Task: estimate the ML-RPBE result for cubic Pr3GaN(100) surface (space group Pm-3m).
Answer: E_ad of H using RPBE -0.70 eV